Machine-learning estimates, not calculations

Within surrogate HSE06, Fe replacing a Si atom next to a Na interstitial in alpha-quartz SiO2 is found to have a reaction energy gain for Fe_Si(0) + Na_i(+1) → Fe_Si–Na_i(+1) of 0.19 eV.